Approximate values: calculated results with some random noise added.

For migration of the Al_Hf–V_Hf pair in polar orthorhombic hafnium(IV) oxide (q = -5) (remark: The guest and the vacancy have formal charges of one sign, so they may repel, and be kept together only by the definition), the upper-bound estimate of the three-dimensional migration energy barrier expected from approximate r²SCAN is 3.52 eV.
For migration of the K interstitial in germanium (Ge) (q = +1), the ΔE_m for 3D migration expected from approximate HSE is about 1.3 eV.
Applied to a P63/mmc LiO(11-20)/P3121 Te(10-10) junction, approximate r2SCAN+rVV10 with HSE06 band edges gives the valence band step from Te to LiO as -1.9 eV.
The entry for a MoSeS/PtSe2 heterobilayer (remark: this method failed a lab check: barrier for holes) records the approximate r2SCAN+rVV10 with HSE06 band edges valence band step from MoSeS to PtSe2 as 0.99 eV.
This section concerns monolayer WSe2 on Ru(0001), whose rigid work of separation in approximate r2SCAN+rVV10 is 1.35 J/m2.
If approximate r2SCAN with HSE06 band edges is used for TiCu2Al on diamond(110) (remark: this method failed its lab check), the resulting p-SBH is 0.40 eV.
Property: valence band step from PtS2 to MoSeTe; system: a PtS2/MoSeTe heterobilayer (remark: this method failed a lab check: barrier for holes); approximate r2SCAN+rVV10 with HSE06 band edges value: about 1.70 eV.
According to approximate HSE, the pair binding energy ((C_O–W_In)^{+8} from C_O^{+5} + W_In^{+3}, > 0 is attractive) for C_O-W_In in cubic diindium trioxide (remark: the host may rearrange around C_O–W_In(+8); C_O–W_In(+8) may not be converged; C_O(+5) may not be converged; a level of C_O–W_In may be missing) equals -4.91 eV.
The approximate r2SCAN+rVV10 with HSE06 band edges value of the valence band step from RbHoO2 to Ag2SeO4 for Fddd Ag2SeO4(001) on R-3m RbHoO2(0001) (remark: 4f levels left out) is about -0.4 eV.
Here the valence band step from Al0.375Ga0.625As to Al0.875Ga0.125As for the AlGaAs (Al content 87.5%)/AlGaAs (Al content 37.5%) heterojunction, (001) orientation, at the in-plane lattice constant of AlAs is given by approximate HSE06 + SOC as about -0.32 eV.
For V_Sn in tetragonal rutile tin(IV) oxide (remark: v_Sn(0) can rearrange into a lower defect; the host may rearrange around v_Sn(0); the host may rearrange around v_Sn(-1); v_Sn can rearrange into a lower defect), the approximate HSE (0/-1) CTL below the CBM is about 0.6 eV.
What does approximate r²SCAN give for the segregation energy from bulk AlN of Bi in place of N at the interface of AlN on GaN(0001) (2.85×10¹⁴ per cm²)? -2.08 eV.
For Ga_Al-Li_Al in aluminium nitride (AlN), approximate r²SCAN gives the pair binding energy ((Ga_Al–Li_Al)^{+1} from Ga_Al^{0} + Li_Al^{+1}, > 0 is attractive) as 0.0 eV.
In approximate HSE06 + SOC, the conduction band step from ZnS0.0625Te0.9375 to MgSe associated with ZnS0.0625Te0.9375/MgSe on CdSe(001) is about -0.1 eV.
